Learned estimates of DFT results for real and hypothetical materials (not simulated directly):

1. amorphous Si<sub>22.7</sub>Y<sub>8.1</sub>Sr<sub>5.9</sub>O<sub>63.4</sub>: an ML model of a learned potential mass density ρ<sub>m</sub> 3.31 g/cc
2. amorphous Al<sub>19.7</sub>Sr<sub>15.9</sub>Si<sub>6.3</sub>O<sub>58.1</sub>: an ML model of a learned potential mass density ρ<sub>m</sub> 3.46 g/cc